Estimates, from a fitted model

Columns: ML-estimated average atomic volume [Å³]; ML-estimated formation enthalpy [eV/atom]; ML-estimated melting point [K]
EuH5C4PB2O7: 11.39, -1.5, 835
CoB2I4Cl8O10: 19.61, -0.9, 521
BH2NaO4: 9.67, -1.7, 679
Ag3Sb4Au3 (I-43d): 21.5, -0.03, 831
CsCaTaO4 (cesium calcium tantalum oxide): 17.02, -3.0, 1709
intermetallic Er2Ga17: 18.46, -0.29, 735
AsMnS: 17.96, -0.60, 1193
Br3H5O5Zr: 15.18, -1.3, 527
Pr3Lu2V5Te6O32: 14.39, -2.4, 1349
GdPtSi3: 17.50, -0.80, 1702
Li2MnH2P2O8F2: 10.24, -2.3, 861
AlAs2BNaO11: 13.69, -1.8, 947
RbVTeO5: 16.64, -2.0, 989
CsGaI4: 45.8, -1.0, 673
intermetallic LuCr3: 15.54, 0.04, 1673
Cl2Se2Ta: 23.7, -1.1, 968
Sr3Sc2Si3O12 (Ia-3d): 12.21, -3.6, 2137
Li2Te2H6C20F12 (Ibam): 12.64, -0.66, 517
Ce2H2Mn3Na2O10: 11.29, -2.4, 1449
intermetallic Gd2RuZn4: 18.80, -0.40, 1242
Hg3N4S2Se: 19.70, 0.26, 683
MoO13PRb4Ta2: 16.48, -2.6, 1340
BI5K2O15: 15.78, -0.8, 708
Na3YbSi1.92Ge0.08O7: 12.94, -3.0, 1682